Machine-learning estimates, not calculations

When the nearest-neighbour configuration of substitutional Y on the Hf site and interstitial Be in polar orthorhombic HfO2 is calculated with ML-estimated HSE06 (remark: shallow levels aren't counted), the E_C − ε(+1/-1) is 1.59 eV.
When Pd on Si's site next to interstitial Cu in diamond cubic Si in Fd-3m is calculated with ML-predicted HSE06 (remark: shallow levels aren't counted), the ε(0/-1) measured down from the conduction band edge is 0.29 eV.
We ran surrogate HSE06 on an empty Si lattice site adjacent to the Te-on-N substitution in Si2N2O in Cmc21 (remark: shallow levels aren't counted) and found that its distance of the +1/0 level below the conduction band is 3.99 eV.
We ran estimated HSE06 on a complex of B substituting for Ga and substitutional C on the Ga sublattice in beta-Ga2O3 in C2/m (remark: shallow levels aren't counted) and found that its E_C − ε(+2/+1) is 3.35 eV.
We ran surrogate HSE06 on Sr in place of one Zr atom paired with a Ta atom occupying a Hf site in HfZrO4 in Pc (an ordered alloy) (remark: shallow levels aren't counted) and found that its distance of the -2/-3 level below the conduction band is 0.28 eV.
When the Cu_Si-H_i complex in alpha-quartz SiO2 in P3221 is calculated with ML-HSE06 (remark: shallow levels aren't counted), the E_C − ε(+1/0) is 7.24 eV.
We ran ML-estimated HSE06 on substitutional Sr on the Al sublattice beside Mg replacing an Al atom in α-Al2O3 (remark: shallow levels aren't counted) and found that its transition level below conduction band (+1/0) is 7.32 eV.
We ran ML-HSE06 on As substituting for Si next to Zn replacing a Si atom in 4H-SiC (remark: shallow levels aren't counted) and found that its +1/0 transition level relative to the CBM (downward) is 3.1 eV.